Estimates from a network trained on simulations for possibly hypothetical materials (not first-principles results):

[ML-r²SCAN+rVV10, quasi-harmonic to first order] CeNi3In6 [#59]: direction-averaged linear expansion coefficient α_L(300 K) computed with the r2SCAN functional = 13.8 10⁻⁶/K
[ML-r²SCAN, quasi-harmonic to first order] YNbSc3 [R3m]: direction-averaged linear expansion coefficient α_L(300 K) computed with the r2SCAN functional = 9.0 10⁻⁶/K
[ML-r²SCAN, quasi-harmonic to first order] KLi4Ca4V4O16I [#82]: direction-averaged linear expansion coefficient α_L(300 K) computed with the r2SCAN functional = 16.4 10⁻⁶/K
[ML-r²SCAN] Ni8Si2B [#12]: orientation-averaged linear expansion coefficient α(300 K) = 10.8 10⁻⁶/K
[ML-r²SCAN, quasi-harmonic to first order] La3Al16In6GeSb21 [#166]: direction-averaged linear expansion coefficient α_L(300 K) computed with the r2SCAN functional = 7.2 10⁻⁶/K
[ML-r²SCAN, quasi-harmonic to first order] SrBiGaO4 [Pm]: direction-averaged linear expansion coefficient α_L(300 K) computed with the r2SCAN functional = 9.9 10⁻⁶/K
[ML-r²SCAN+rVV10] CdBi2 [#98]: orientation-averaged linear expansion coefficient α(300 K) = 14.4 10⁻⁶/K
[ML-r²SCAN, quasi-harmonic to first order] Mn2Rh3Si [#65]: direction-averaged linear expansion coefficient α_L(300 K) computed with the r2SCAN functional = 9.7 10⁻⁶/K